# Output of a DFT surrogate for possibly hypothetical materials

Formula	Space group	Theory	Remark	Result
amorphous Si5Sb14Se81	-	ML-r2SCAN+D3	a learned potential made the glass	form. energy -0.06 eV/atom
BrErO4Te	P-1	ML-r2SCAN	without LO-TO splitting	ω_max(Γ) 858 cm⁻¹
Cu3FeS4	P3m1	ML-r2SCAN+rVV10	-	plasma frequency ω_p 1.86 eV
BiYO3/LaScO3 on Sr0.5Pb0.5HfO3(001)	-	an ML model of a dielectric-dependent hybrid+SOC	this method failed a lab check	VBO (BiYO3 relative to LaScO3) 0.96 eV